compound; space group; case; functional; remark; result
KTi22N22; P4/mmm; -; ML-r2SCAN meta-GGA; -; formation energy -1.88 eV per atom
Ba2NaLi3Se5S5; C2; -; ML-r2SCAN+rVV10; -; formation energy -1.17 eV per atom
orthorhombic Hf3AlC(130) surface; Cmcm; -; ML-r2SCAN meta-GGA; -; work function 4.01 eV
triclinic Rb2Zr12O25; P1; -; ML-HSE06 hybrid DFT; without LO-TO splitting; highest zone-center phonon 839 cm⁻¹
interface between Ir(001) and SrO-terminated SrTiO3(001); -; -; ML-r2SCAN+rVV10 with HSE06 band edges; -; electron barrier 1.02 eV
orthorhombic CaCdSe2; Pnma; S_Se; an ML model of the study of a defect (r2SCAN+rVV10, against HSE06's band edges); further charges may be stable; defect's formation energy in mid-gap, under the growth that favours it 0.23 eV
Na4MoS4; P-421c; -; ML-r2SCAN meta-GGA; -; electronic permittivity 4.27
TlNbV2O8; Pnma; H on O's site; ML-r2SCAN with HSE06 band edges; further charges may be stable; transition level above valence band (+1/0) 2.68 eV